ML-r²SCAN predicts that Y2CoCuZn4 in Pmma has a formation energy of -0.29 eV per atom.
ML-r²SCAN gives Sr2InRhO6 in P21/c an estimated band gap of 0.10 eV.